Estimated by a model fitted to DFT

At the ML-HSE06 hybrid DFT level, a defect pair of zinc on the strontium site and gallium on the strontium site in antiferrodistortive SrTiO₃ shows a pair binding energy for Fermi level at the host's own trapped hole's level (energy released on pairing) of 0.2 eV.

At the ML-HSE06 hybrid DFT level, a defect pair of an oxygen self-interstitial and aluminum on the silicon site in alpha-quartz SiO₂ (P3₂21) shows a pair binding energy for neutral pair from neutral constituents (energy released on pairing) of 1.67 eV.

According to surrogate HSE06 hybrid DFT, a defect pair of a gallium-site vacancy and yttrium on the gallium site in hexagonal GaN has a pair binding energy for Fermi level at the valence band maximum (energy released on pairing) of 0.46 eV.

At the ML-predicted HSE06 hybrid DFT level, a defect pair of an oxygen self-interstitial and manganese on the lanthanum site in hexagonal La₂O₃ (P3̄m1) shows a pair binding energy for (Mn_{La}-Oᵢ)³⁺ formed from Mn_{La}⁺ + Oᵢ²⁺ (energy released on pairing) of 0.19 eV.